Formula & Theory & Remark & Result \\
\hline
amorphous Si52Sc48 oxynitride with 17% N & ML-r²SCAN & a learned potential made the glass & predicted electronic gap counting tail states 3.4 eV \\
glassy (SiO$_{2}$)$_{0.795}$(Sc$_{2}$O$_{3}$)$_{0.205}$ & ML-HSE & a learned potential made the glass & predicted electronic gap counting tail states 5.6 eV \\
amorphous Ge18S73Te9 & ML-r2SCAN+D3 & a learned potential made the glass & predicted band gap E$_{g}$ excluding band-tail states 2.0 eV \\
glassy (Y$_{2}$O$_{3}$)$_{0.492}$(SiO$_{2}$)$_{0.387}$(La$_{2}$O$_{3}$)$_{0.121}$ & ML-HSE & a learned potential made the glass & predicted electronic gap counting tail states 5.3 eV \\
glassy Si$_{0.53}$Al$_{0.26}$Y$_{0.12}$Ti$_{0.09}$O$_{0.905}$N$_{0.603}$ & ML-r²SCAN & a learned potential made the glass & predicted electronic gap counting tail states 2.3 eV \\
glassy Si$_{0.57}$Ta$_{0.27}$Sc$_{0.16}$O$_{1.706}$N$_{0.233}$ & ML-r²SCAN & a learned potential made the glass & predicted electronic gap counting tail states 3.2 eV \\
amorphous Sb19Si8Se66S7 & ML-r2SCAN+D3 & a learned potential made the glass & predicted band gap E$_{g}$ excluding band-tail states 1.3 eV \\
amorphous silicon scandium oxynitride (Sc/(Si+Sc) = 0.35, N/(N+O) = 0.37) & ML-r²SCAN & a learned potential made the glass & predicted electronic gap counting tail states 3.1 eV \\
amorphous Si63Y37 oxynitride with 18% N & ML-r²SCAN & a learned potential made the glass & predicted electronic gap counting tail states 3.8 eV \\
amorphous Mg51Si46Ti3 oxynitride with 22% N & ML-r²SCAN & a learned potential made the glass & predicted electronic gap counting tail states 3.1 eV \\
glassy (SiO$_{2}$)$_{0.621}$(Al$_{2}$O$_{3}$)$_{0.255}$(Y$_{2}$O$_{3}$)$_{0.124}$ & ML-r²SCAN & a learned potential made the glass & predicted electronic gap counting tail states 4.6 eV \\
glassy (SiO$_{2}$)$_{0.582}$(Sc$_{2}$O$_{3}$)$_{0.158}$(Al$_{2}$O$_{3}$)$_{0.108}$(TiO$_{2}$)$_{0.152}$ & ML-r²SCAN & a learned potential made the glass & predicted electronic gap counting tail states 3.4 eV \\
glassy (SiO$_{2}$)$_{0.711}$(Ta$_{2}$O$_{5}$)$_{0.205}$(TiO$_{2}$)$_{0.084}$ & ML-HSE & a learned potential made the glass & predicted electronic gap counting tail states 5.0 eV \\
glassy Si$_{5}$Se$_{71}$S$_{24}$ & ML-r2SCAN+D3 & a learned potential made the glass & predicted band gap E$_{g}$ excluding band-tail states 1.8 eV \\
glassy Ge$_{36}$Se$_{50}$S$_{14}$ & ML-r2SCAN+D3 & a learned potential made the glass & predicted band gap E$_{g}$ excluding band-tail states 1.7 eV \\
amorphous Te7Si9Se84 & ML-HSE & a learned potential made the glass & predicted band gap E$_{g}$ excluding band-tail states 2.2 eV \\
glassy (SiO$_{2}$)$_{0.601}$(Al$_{2}$O$_{3}$)$_{0.28}$(La$_{2}$O$_{3}$)$_{0.119}$ & ML-r²SCAN & a learned potential made the glass & predicted electronic gap counting tail states 4.3 eV \\
glassy (Al$_{2}$O$_{3}$)$_{0.306}$(La$_{2}$O$_{3}$)$_{0.306}$(GeO$_{2}$)$_{0.387}$ & ML-r²SCAN & a learned potential made the glass & predicted electronic gap counting tail states 4.1 eV \\
glassy (Sc$_{2}$O$_{3}$)$_{0.394}$(SiO$_{2}$)$_{0.394}$(TiO$_{2}$)$_{0.146}$(Ta$_{2}$O$_{5}$)$_{0.066}$ & ML-r²SCAN & a learned potential made the glass & predicted electronic gap counting tail states 3.5 eV \\
glassy (SiO$_{2}$)$_{0.83}$(Ta$_{2}$O$_{5}$)$_{0.105}$(Y$_{2}$O$_{3}$)$_{0.064}$ & ML-r²SCAN & a learned potential made the glass & predicted electronic gap counting tail states 4.1 eV \\
glassy (SiO$_{2}$)$_{0.571}$(Al$_{2}$O$_{3}$)$_{0.279}$(Y$_{2}$O$_{3}$)$_{0.15}$ & ML-HSE & a learned potential made the glass & predicted electronic gap counting tail states 5.7 eV \\
amorphous Ti71S29 oxynitride with 17% N & ML-r²SCAN & a learned potential made the glass & predicted electronic gap counting tail states 2.1 eV \\
glassy Ga$_{13}$Si$_{9}$Te$_{19}$Se$_{59}$ & ML-HSE & a learned potential made the glass & predicted band gap E$_{g}$ excluding band-tail states 1.8 eV \\
amorphous Si55La24Al21 oxide & ML-HSE & a learned potential made the glass & predicted electronic gap counting tail states 5.7 eV \\
glassy As$_{45}$Se$_{39}$S$_{16}$ & ML-HSE & a learned potential made the glass & predicted band gap E$_{g}$ excluding band-tail states 2.2 eV \\
amorphous Sb66Al25Mg9 oxide & ML-HSE & a learned potential made the glass & predicted electronic gap counting tail states 3.7 eV \\
glassy Si$_{14}$As$_{14}$Sb$_{23}$Se$_{49}$ & ML-HSE & a learned potential made the glass & predicted band gap E$_{g}$ excluding band-tail states 2.0 eV \\
glassy Ge$_{5}$Sb$_{7}$Te$_{84}$Se$_{4}$ & ML-HSE & a learned potential made the glass & predicted band gap E$_{g}$ excluding band-tail states 1.1 eV \\
amorphous Si88Sr12 oxynitride with 12% N & ML-r²SCAN & a learned potential made the glass & predicted electronic gap counting tail states 3.8 eV \\
glassy (SiO$_{2}$)$_{0.81}$(Sc$_{2}$O$_{3}$)$_{0.19}$ & ML-r²SCAN & a learned potential made the glass & predicted electronic gap counting tail states 4.3 eV \\
glassy Ge$_{30}$Sb$_{70}$ (at.%) & ML-r2SCAN+D3 & a learned potential made the glass & predicted band gap E$_{g}$ excluding band-tail states 1.0 eV \\
glassy Ge$_{46}$Sb$_{16}$Se$_{38}$ & ML-r2SCAN+D3 & a learned potential made the glass & predicted band gap E$_{g}$ excluding band-tail states 1.2 eV \\